Predictions of a model fitted to DFT (not simulated directly)

ML-r2SCAN run on Sc3RhC in #74 finished: absorptive part of the interband relative permittivity at 1.25 eV = 15.2
ML-r2SCAN run on Y2ScRhC in P4/mmm finished: absorptive part of the interband relative permittivity at 1.25 eV = 15.5
ML-r2SCAN run on Ca2Pd6Ge in C2/m finished: absorptive part of the interband relative permittivity at 1.25 eV = 29.2
ML-r2SCAN run on Fe11In in #141 finished: absorptive part of the interband relative permittivity at 1.25 eV = 24.4
ML-r2SCAN run on V10Ir6RuW in #189 finished: absorptive part of the interband relative permittivity at 1.25 eV = 42.5
ML-r2SCAN run on Mn2AsTe in #33 finished: absorptive part of the interband relative permittivity at 1.25 eV = 9.4
ML-r2SCAN run on Ta2Al5 in #127 finished: absorptive part of the interband relative permittivity at 1.25 eV = 35.0
ML-r2SCAN run on Zr3Ir2Si in #164 finished: absorptive part of the interband relative permittivity at 1.25 eV = 33.3
ML-r2SCAN run on ScAg3Cd in P63/mmc finished: absorptive part of the interband relative permittivity at 1.25 eV = 23.8
ML-r2SCAN run on TaNbNi8Mo2C4 in #47 finished: absorptive part of the interband relative permittivity at 1.25 eV = 34.7
ML-r2SCAN run on MnFe3Sb6Ir2Au6 in Immm finished: absorptive part of the interband relative permittivity at 1.25 eV = 33.0
ML-r2SCAN run on In3Ir4Al7 in #25 finished: absorptive part of the interband relative permittivity at 1.25 eV = 19.8
ML-r2SCAN run on NdMo2Al4 in #139 finished: absorptive part of the interband relative permittivity at 1.25 eV = 25.2
ML-r2SCAN run on Sc3Fe9Pd3Ru4Rh6 in #31 finished: absorptive part of the interband relative permittivity at 1.25 eV = 40.6
ML-r2SCAN run on Sr2NiPdSn4 in Amm2 finished: absorptive part of the interband relative permittivity at 1.25 eV = 13.8
ML-r2SCAN run on Ti4V4N7 in #139 finished: absorptive part of the interband relative permittivity at 1.25 eV = 30.4